Calculated results with some random noise added

{"compound": "α-Ge", "system": "N on Ge's site next to N on Ge's site", "method": "approximate HSE06", "neutral-state association energy [eV]": 2.37}
{"compound": "bulk 2H-MoS2", "system": "Cl on S's site next to F on S's site", "method": "approximate HSE06", "remark": "Cl_S–F_S(+2) has its parts in two layers", "binding energy (attraction positive) for Cl_S(+1) + F_S(+1) → Cl_S–F_S(+2) [eV]": -0.37}
{"compound": "diamond cubic Si", "system": "Pt on Si's site next to Se on Si's site", "method": "approximate HSE06", "binding energy (positive if they attract) (between neutral defects) [eV]": 1.23}
{"compound": "monoclinic HfO2", "system": "Ca_Hf-Ti_Hf pair", "method": "approximate HSE06", "binding energy for Ca_Hf(-2) + Ti_Hf(-1) → Ca_Hf–Ti_Hf(-3) [eV]": -0.31}
{"compound": "bixbyite In2O3", "system": "complex of substitutional W on the In site and the N_O substitutional defect at nearest-neighbour separation", "method": "approximate HSE06", "binding energy (positive if they attract) (between neutral defects) [eV]": 3.3}
{"compound": "crystalline InGaZnO4, with Ga and Zn ordered in rows", "system": "single In vacancy adjacent to W at a site normally held by In", "method": "approximate HSE06", "remark": "W_In(+3) may not be converged", "pair binding energy at total charge +2 [eV]": 2.23}
{"compound": "beta-Si3N4", "space_group": "P63/m", "system": "complex of Si at a N site and a H_i interstitial", "method": "approximate HSE06", "binding energy for E_F pinned at the valence band's top [eV]": -0.87}
{"compound": "rutile SnO2", "system": "first-neighbour pair formed by the N-on-O substitution and a single H interstitial", "method": "approximate HSE06", "binding energy (positive if they attract) (between neutral defects) [eV]": 2.14}
{"compound": "hexagonal GaN", "system": "substitutional Si on the Ga sublattice next to a missing N atom", "method": "approximate HSE06", "binding energy for all-neutral constituents [eV]": -0.54}
{"compound": "monoclinic ZrO2", "space_group": "P21/c", "system": "Si occupying one Zr site and the V_Zr defect on neighbouring sites", "method": "approximate HSE06", "remark": "Si_Zr–v_Zr(-4) may not be converged; v_Zr can rearrange into a lower defect", "binding energy with the Fermi level at mid-gap [eV]": 1.7}
{"compound": "β-Ga2O3", "space_group": "C2/m", "system": "F on O's site next to Mg on Ga's site", "method": "approximate HSE06", "complex binding energy with E_F at the host's own trapped hole's level [eV]": 0.17}
{"compound": "2H-WS2", "system": "N on S's site next to Re on W's site", "method": "approximate HSE06", "remark": "the donor level of Re_W is probably too deep", "neutral-state association energy [eV]": 1.17}
{"compound": "tetragonal SrTiO3", "system": "La_Sr-V_O complex", "method": "approximate HSE06", "remark": "sensitive to the host's soft mode; the perfect host can distort, which the reference lacks", "complex binding energy with E_F at the conduction band's bottom [eV]": 0.11}
{"compound": "hexagonal La2O3", "space_group": "P-3m1", "system": "substitutional N on the O site paired with a single Zr atom replacing La at nearest-neighbour distance", "method": "approximate HSE06", "energy lowering upon pairing, N_O(-1) + Zr_La(-1) → N_O–Zr_La(-2) [eV]": 0.51}
{"compound": "Hf0.5Zr0.5O2 in hafnia's polar orthorhombic form, with Hf and Zr in alternate (001) planes", "system": "C occupying one O site immediately neighbouring one Y atom in place of a host Hf atom", "method": "approximate HSE06", "binding energy (positive if they attract) (C_O(0) + Y_Hf(-1) → C_O–Y_Hf(-1)) [eV]": 0.71}
{"compound": "4H-SiC", "space_group": "P63mc", "system": "Ti_Si-N_i pair", "method": "approximate HSE06", "remark": "Ti_Si–N_i can rearrange into a lower defect; N_i can rearrange into a lower defect", "fixed-charge binding energy (q = 0) [eV]": 1.17}